Estimates, from a fitted model

# ML-estimated bulk modulus K [gigapascals]; ML-estimated Debye temperature [K]; ML-estimated highest phonon frequency [cm⁻¹]; ML-estimated average volume per atom [Å³ per atom]
Mg<sub>0.2886</sub>Ca<sub>0.6734</sub>Al<sub>0.098</sub>Ge<sub>0.94</sub>O<sub>2.989</sub> 110, 485, 900, 12.51
In<sub>0.17</sub>Ga<sub>0.83</sub>As 70, 316, 270, 23.5
Ti<sub>2</sub>Tb<sub>2</sub>Te<sub>2</sub>Se<sub>5</sub> 41, 201, 280, 25.0
LiSc<sub>0.99</sub>Cr<sub>0.01</sub>SiO<sub>4</sub> 130, 710, 980, 10.65
PdAg<sub>3</sub>Se<sub>2</sub> (#214) 71, 161, 210, 19.45
Al<sub>2</sub>Hg<sub>5</sub>Te<sub>8</sub> 35, 143, 310, 32.0
TiAl<sub>0.04</sub>Ge<sub>1.96</sub> 120, 455, 310, 16.01
GeRh<sub>2</sub>O<sub>4</sub> 200, 432, 750, 10.90
GdPtAu (P6/mmm) 120, 189, 170, 20.2
ReSrH<sub>9</sub> 26, 317, 2100, 9.66
SnMn (#221) 61, 284, 200, 18.79
Mg<sub>4</sub>MoSe<sub>12</sub>Pb<sub>3</sub> (#10) 32, 179, 330, 26.0
Ir<sub>0.1</sub>Cr<sub>0.9</sub>O<sub>2</sub> 240, 649, 740, 9.71
Sr(BrO3)2 32, 257, 830, 16.37
SnCrF<sub>3</sub> 47, 273, 500, 15.23
Cs<sub>0.83</sub>Fe<sub>1.72</sub>Se<sub>1.96</sub>S<sub>0.04</sub> (#139) 22, 170, 320, 26.3